These calculated values have been blurred a little, so none is exact.

[approximate HSE] The E_bind (E_F at midgap, > 0 is attractive) for the Zn_Ga-Zn_Ga complex in CuAu-I ordered In0.5Ga0.5As (P-4m2, ordered alloy) is about -0.3 eV.
The approximate r²SCAN E_bind ((La_Al–Y_Al)^× from La_Al^× + Y_Al^×, > 0 is attractive) for La on Al's site next to Y on Al's site in alpha-Al2O3 (R-3c) is 0.0 eV.
At the approximate HSE level, the E_bind ((Li_Al–Mg_Al)′′ from Li_Al′ + Mg_Al′, > 0 is attractive) for Li on Al's site next to Mg on Al's site in wurtzite AlN (P63mc) is -0.27 eV.
Going by approximate PBE0, the E_bind ((Si_Al–Vac_O)^••• from Si_Al^• + Vac_O^••, > 0 is attractive) for the Vac_O-Si_Al complex in rhombohedral lanthanum aluminate should be about 0.14 eV.
If approximate r²SCAN is used for the F_O-Cu_Zn complex in wurtzite zinc oxide, the resulting E_bind ((Cu_Zn–F_O)^• from Cu_Zn^× + F_O^•, > 0 is attractive) is 0.60 eV.
Note on the Vac_N-S_N complex in w-aluminum nitride: E_bind ((S_N–Vac_N)^••• from S_N^• + Vac_N^••, > 0 is attractive) with approximate r²SCAN is about -0.9 eV.
When the Vac_Zn-Si_Zn complex in wurtzite zinc oxide (P63mc) is treated with approximate HSE, the E_bind (E_F at midgap, > 0 is attractive) is about 2.35 eV.
In this work, the E_bind (E_F at the VBM, > 0 is attractive) for the P_C-Al_Si complex in 4H-silicon carbide (P63mc) at the approximate HSE level is about 0.4 eV.
The E_bind (E_F at the CBM, > 0 is attractive) that approximate HSE assigns to Na on Zn's site next to Si on Zn's site in wurtzite ZnO (P63mc) (remark: a level of Na_Zn may be missing) is 0.99 eV.
Approximate HSE | the Vac_Si-Sn_Si complex in diamond cubic silicon | E_bind (E_F at midgap, > 0 is attractive) | about 1.30 eV
In this work, the E_bind (E_F at midgap, > 0 is attractive) for Mo on In's site next to Zn on In's site in bixbyite In2O3 (Ia-3) at the approximate HSE level is 1.44 eV.
The predicted E_bind ((C_Al–Ti_Al)′′′′ from C_Al′′′ + Ti_Al′, > 0 is attractive) for the Ti_Al-C_Al complex in sapphire (alumina) (remark: C_Al–Ti_Al(-4) has rearranged away from the named sites; the host may rearrange around C_Al–Ti_Al(-4); the host may rearrange around C_Al(-3)), using approximate PBE0, is about 1.3 eV.
The approximate HSE value of the E_bind (E_F at the CBM, > 0 is attractive) for the Vac_O-Y_Hf complex in hafnon (hafnium silicate) (remark: some electrons of v_O(-3) may be the host's own) is -1.7 eV.
Approximate r²SCAN predicts the E_bind ((F_C–N_C)^× from F_C′ + N_C^•, > 0 is attractive) for the N_C-F_C complex in 4H-silicon carbide (P63mc) to be about 1.12 eV.
Result for B on Ga's site next to Mg on Ga's site in zinc-blende GaAs (F-43m), approximate HSE level, E_bind (E_F at the VBM, > 0 is attractive): about -0.15 eV.
Approximate HSE E_bind ((N_S–W_Mo)^× from N_S^× + W_Mo^×, > 0 is attractive) for N on S's site next to W on Mo's site in 2H-MoS2 (P63/mmc): -0.1 eV.
